Estimates from a network trained on simulations for possibly hypothetical materials

* RuAs2(101) (Pnnm)/Ca2SnO4(101) (Pbam) interface: ML-r2SCAN+rVV10 (remark: this method failed a lab check) ideal work of separation (W_sep) 1.2 J/m^2
* IrP3(100) (Im-3)/Fe(100) (Im-3m) interface: ML-r2SCAN+rVV10 (remark: this method failed a lab check) ideal work of separation (W_sep) 3.3 J/m^2
* P4/nmm PbClF(001) on R-3 MgPdF6(21-3-2): ML-r2SCAN+rVV10 (remark: this method failed a lab check) ideal work of separation (W_sep) 0.4 J/m^2
* Fm-3m TaC(100) on P3121 Te(10-10): ML-r2SCAN+rVV10 (remark: this method failed a lab check) ideal work of separation (W_sep) 0.9 J/m^2